Approximate values from a learned model for real and hypothetical materials (not simulated directly):

Task: estimate the ML-HSE06 result for V on Li's site in LiBeP (P4/nmm) (remark: further charges may be stable).
Answer: (+/0) charge transition level above the VBM 1.13 eV